CuVS3F·2H2O (space group P21/c); ML-HSE; predicted electronic band gap 1.92 eV
Cd₂Hg₂S₃Se (space group C2); ML-HSE; predicted electronic band gap 1.07 eV
PtSnSi4 (space group I4/mcm); ML-HSE; predicted electronic band gap 0.00 eV
Sr5PtO6 (space group C2); ML-HSE; predicted electronic band gap 3.40 eV
phosphoric acid (space group R3); ML-HSE; predicted electronic band gap 8.06 eV
SrSc6Te2Se2S4 (space group P-62m); ML-HSE; predicted electronic band gap 0.00 eV
Co₁₂LaB₆ (space group R-3m); ML-HSE; predicted electronic band gap 0.00 eV
SrNbTe3 (space group Immm); ML-HSE; predicted electronic band gap 0.00 eV
SrSnTe2 (space group P4/mmm); ML-HSE; predicted electronic band gap 0.65 eV
Fe₂AgLiS₄ (space group Pc); ML-DD-RSH-CAM with spin-orbit coupling; predicted electronic band gap 2.50 eV
Fe₂Ca₃S₆ (space group I4/mmm); ML-HSE; predicted electronic band gap 1.01 eV
Ta₅Te₄ (space group I4/m); ML-HSE; predicted electronic band gap 0.00 eV
CsBC₄N₄ (space group I4₁/a); ML-DD-RSH-CAM with spin-orbit coupling; predicted electronic band gap 10.66 eV
Rb₂SeO₃ (space group P321); ML-HSE; predicted electronic band gap 5.60 eV
ZrCdFr₂Br₆ (space group Fm-3m); ML-HSE; predicted electronic band gap 1.22 eV
C₈H₈Cu₂N₈ (space group P2₁/c); ML-DD-r²SCANH; predicted electronic band gap 5.18 eV
SrSi₂B₂O₈ (space group P-1); ML-HSE; predicted electronic band gap 7.99 eV
Ba7CaP20O36 (space group P6); ML-HSE; predicted electronic band gap 3.46 eV
Ag2CdSiTe3S (space group Cm); ML-GW (G₀W₀@r²SCAN); predicted electronic band gap 1.33 eV
AlPdCaBa (space group R3m); ML-HSE; predicted electronic band gap 0.00 eV
CuAgGeF₆ (space group P-31c); ML-HSE; predicted electronic band gap 1.98 eV
Sn₂CaBa₂GeN₄ (space group R3m); ML-HSE; predicted electronic band gap 0.59 eV
Sr₂FeTeO₈ (space group Cmmm); ML-HSE; predicted electronic band gap 1.42 eV
Ni₂AlZrHfAs (space group P2₁); ML-HSE; predicted electronic band gap 0.59 eV
Ag₂Fr₄Te₃Se₅S₂ (space group P2₁2₁2₁); ML-DD-RSH-CAM with spin-orbit coupling; predicted electronic band gap 2.37 eV
SnV₁₁Ca₆O₂₉ (space group Cmcm); ML-GW (G₀W₀@r²SCAN); predicted electronic band gap 1.76 eV
CsIn9P8Te2 (space group I-4m2); ML-HSE; predicted electronic band gap 0.87 eV
Ra₃Ge₂Si₂Te (space group I4cm); ML-HSE; predicted electronic band gap 1.44 eV
Ba₄KCsO₅ (space group P2/m); ML-HSE; predicted electronic band gap 2.70 eV
NiKP₃O₉ (space group R3); ML-HSE; predicted electronic band gap 6.31 eV
Sn₂PaCs₃S₆ (space group C2/m); ML-HSE; predicted electronic band gap 2.08 eV
VNiF₇ (space group P2₁/c); ML-HSE; predicted electronic band gap 3.46 eV